Output of a DFT surrogate for materials that may not exist (not calculations)

## Ca₃SnO(110) deposited on Ba₂ZrO₄(001)
ML-r2SCAN+rVV10 with HSE06 band edges results
Ev(Ca₃SnO) - Ev(Ba₂ZrO₄): 4.55 eV

## AlAs(111)A deposited on Na₂Se(111)
ML-r2SCAN+rVV10 with HSE06 band edges results
Ev(AlAs) - Ev(Na₂Se): 1.66 eV

## ε-GaSe(0001) deposited on La₄Ti₃O₁₂(101̄4)
ML-r2SCAN+rVV10 with HSE06 band edges results
Ev(GaSe) - Ev(La₄Ti₃O₁₂): 0.89 eV

## CdAs₂O₆(101̄0) deposited on Cu₂ZnSiTe₄(110)
ML-r2SCAN+rVV10 with HSE06 band edges results
Ev(CdAs₂O₆) - Ev(Cu₂ZnSiTe₄): -3.83 eV

## Ca₂ZnN₂(001) deposited on AgAlS₂(101)
ML-r2SCAN+rVV10 with HSE06 band edges results
Ev(Ca₂ZnN₂) - Ev(AgAlS₂): 1.81 eV

## F-43m GaSb(110) on Fddd BaAu2P4(001)
ML-r2SCAN+rVV10 with HSE06 band edges results
Ev(GaSb) - Ev(BaAu₂P₄): 0.42 eV

## Fm-3m NaF(100) on Pnma GaO2H(100)
ML-r2SCAN+rVV10 with HSE06 band edges results
Ev(NaF) - Ev(GaO₂H): -1.04 eV

## trigonal SiO₂(011̄1) deposited on SrMg₂As₂(0001), coincidence cell 2
ML-r2SCAN+rVV10 with HSE06 band edges results
Ev(SiO₂) - Ev(SrMg₂As₂): -4.32 eV

## InGaSb₂(001) [zincblende (100)] deposited on TeO₂(101)
ML-r2SCAN+rVV10 with HSE06 band edges results
Ev(InGaSb₂) - Ev(TeO₂): 3.04 eV

## SiC(110) [F4̄3m] deposited on YOF(0001)
ML-r2SCAN+rVV10 with HSE06 band edges results
Ev(SiC) - Ev(YOF): 2.72 eV

## P42/mmc PtS(100) on F-43m SiC(110)
ML-r2SCAN+rVV10 with HSE06 band edges results
Ev(PtS) - Ev(SiC): 0.87 eV

## Cu₂HgGeS₄(001) deposited on Si₃Ge(210) [diamond structure (310)]
ML-r2SCAN+rVV10 with HSE06 band edges results
Ev(Cu₂HgGeS₄) - Ev(Si₃Ge): -0.35 eV

## F-43m AlP(100) on P-3m1 Nd2O2Se(01-11)
ML-r2SCAN+rVV10 with HSE06 band edges results
remark: 4f levels left out
Ev(AlP) - Ev(Nd₂O₂Se): 0.63 eV

## trigonal Pr₂O₃(0001) deposited on Sc₄C₃(100)
ML-r2SCAN+rVV10 with HSE06 band edges results
remark: 4f levels left out
Ev(Pr₂O₃) - Ev(Sc₄C₃): -3.79 eV

## PtO₂(110) deposited on cubic GeTe(110), coincidence cell 2
ML-r2SCAN+rVV10 with HSE06 band edges results
Ev(PtO₂) - Ev(GeTe): -1.33 eV

## InAs(110) deposited on GaAs(110)
ML-r2SCAN+rVV10 with HSE06 band edges results
Ev(InAs) - Ev(GaAs): -0.12 eV

## BaF₂(110) deposited on BAs(110)
ML-r2SCAN+rVV10 with HSE06 band edges results
Ev(BaF₂) - Ev(BAs): -3.01 eV

## MgPdF₆(011̄2) deposited on GdTaO₄(001)
ML-r2SCAN+rVV10 with HSE06 band edges results
remark: 4f levels left out
Ev(MgPdF₆) - Ev(GdTaO₄): -1.96 eV

## Ca₂Si(100) deposited on InBO₃(101̄4)
ML-r2SCAN+rVV10 with HSE06 band edges results
Ev(Ca₂Si) - Ev(InBO₃): 4.21 eV

## MgI₂(0001) deposited on hexagonal CdS(0001)A, coincidence cell 2
ML-r2SCAN+rVV10 with HSE06 band edges results
Ev(MgI₂) - Ev(CdS): -1.09 eV

## SrCaSn(001) deposited on Ag₂ZnSnS₄(110), coincidence cell 2
ML-r2SCAN+rVV10 with HSE06 band edges results
Ev(SrCaSn) - Ev(Ag₂ZnSnS₄): 1.13 eV

## RbPrSe₂(101̄4) deposited on ZnSe(110)
ML-r2SCAN+rVV10 with HSE06 band edges results
remark: 4f levels left out
Ev(RbPrSe₂) - Ev(ZnSe): 0.12 eV

## Fm-3m BaO(100) on Pbca PdSe2(001)
ML-r2SCAN+rVV10 with HSE06 band edges results
Ev(BaO) - Ev(PdSe₂): -0.35 eV

## AlSb(110) deposited on CaSO₄(010)
ML-r2SCAN+rVV10 with HSE06 band edges results
Ev(AlSb) - Ev(CaSO₄): 4.45 eV

## SnO(001) deposited on BaAgSb(0001)
ML-r2SCAN+rVV10 with HSE06 band edges results
Ev(SnO) - Ev(BaAgSb): -0.86 eV

## Fm-3m ZrO2(111) on P-3m1 La2O2S(0001)
ML-r2SCAN+rVV10 with HSE06 band edges results
Ev(ZrO₂) - Ev(La₂O₂S): -0.81 eV

## F-43m BeSe(111)A on P63mc ZnS(10-10) [4H polytype]
ML-r2SCAN+rVV10 with HSE06 band edges results
Ev(BeSe) - Ev(ZnS): 0.48 eV

## Cu₂HgSiTe₄(110) deposited on AgGaS₂(101)
ML-r2SCAN+rVV10 with HSE06 band edges results
Ev(Cu₂HgSiTe₄) - Ev(AgGaS₂): 0.97 eV

## InSb(110) deposited on TiO₂(101) [P4₂/mnm]
ML-r2SCAN+rVV10 with HSE06 band edges results
Ev(InSb) - Ev(TiO₂): 2.72 eV

## Bi₂In₄S₉(001) deposited on Ba₂ZrO₄(001)
ML-r2SCAN+rVV10 with HSE06 band edges results
Ev(Bi₂In₄S₉) - Ev(Ba₂ZrO₄): 0.76 eV

## CaTiO₃(010) deposited on GaS(0001)
ML-r2SCAN+rVV10 with HSE06 band edges results
Ev(CaTiO₃) - Ev(GaS): -0.84 eV

## SrS(100) deposited on ε-GaSe(0001)
ML-r2SCAN+rVV10 with HSE06 band edges results
Ev(SrS) - Ev(GaSe): 0.22 eV